ML estimates (not simulated directly).

Calculations on the (01-11) face of Ta3TiMo2P3N4 (space group P-3m1) with ML-r2SCAN meta-GGA yield a workfunction of 4.16 eV. Calculations on Ir in dilute solid solution in Cu with ML-r2SCAN meta-GGA yield an E_sol relative to the pure solute element of 0.34 eV.